* Al0.375Ga0.625As0.5625Sb0.4375/InxAl1−xP (x = 0.9375) heterojunction on a (001) InP substrate: ML-HSE06 + spin-orbit coupling (remark: this method failed a lab check) band offset CBM(second layer) − CBM(first layer) -0.39 eV
* InAs1−xPx (x = 0.25)/In0.75Ga0.25As0.9375P0.0625 heterojunction on a (110) AlAs0.125Sb0.875 substrate: ML-HSE06 + spin-orbit coupling (remark: this method failed a lab check) band offset CBM(second layer) − CBM(first layer) -0.14 eV
* Hg0.1875Mg0.8125Se0.5625Te0.4375/In0.0625Al0.9375As0.125Sb0.875 heterojunction on a (110) ZnTe substrate: ML-HSE06 + spin-orbit coupling (remark: this method failed a lab check) band offset CBM(second layer) − CBM(first layer) 0.57 eV
* In0.8125Ga0.1875As0.6875P0.3125/In0.5Al0.3125Ga0.1875As heterojunction on a (001) In0.75Al0.25As substrate: ML-HSE06 + spin-orbit coupling (remark: this method failed a lab check) band offset CBM(second layer) − CBM(first layer) 0.27 eV
* In0.3125Ga0.6875As0.4375P0.5625/InxGa1−xP (x = 0.3125) heterojunction on a (001) GaAs substrate: ML-HSE06 + spin-orbit coupling (remark: this method failed a lab check) band offset CBM(second layer) − CBM(first layer) 0.23 eV
* InxGa1−xAs (x = 0.8125)/Al0.5625Ga0.4375As0.25Sb0.75 heterojunction on a (110) Ge0.875Sn0.125 substrate: ML-HSE06 + spin-orbit coupling (remark: this method failed a lab check) band offset CBM(second layer) − CBM(first layer) 0.73 eV
* InP1−xSbx (x = 0.3125)/InxGa1−xSb (x = 0.125) heterojunction on a (001) AlSb substrate: ML-HSE06 + spin-orbit coupling (remark: this method failed a lab check) band offset CBM(second layer) − CBM(first layer) 0.39 eV
* InxGa1−xAs (x = 0.3125)/Al0.6875Ga0.3125As0.625P0.375 heterojunction on a (001) In0.875Al0.125P substrate: ML-HSE06 + spin-orbit coupling (remark: this method failed a lab check) band offset CBM(second layer) − CBM(first layer) 0.48 eV